Estimates, from a fitted model

# ML-estimated band gap [eV]; ML-estimated mean atomic volume [Å³]; ML-estimated dielectric constant
BeBr1.2I0.8 [Ibam, #72], 5.6, 30.2, 4.47
CdGeP1.88As0.12, 1.6, 22.4, 13.1
BaGe4.9Si2.1As10, 1.0, 23.8, 17.4
TbIn4S8 (terbium indium sulfide), 1.3, 22.0, 20.6
Cs6La2ErI12Br3, 4.1, 46.8, 6.8
Rb1.5Cs1.5Bi2Br9 (rubidium cesium bismuth bromide), 2.7, 38.0, 11.8
NdBa2AsO6, 4.5, 14.99, 19.3
Rb2HfPt3Se9, 1.1, 26.4, 13.0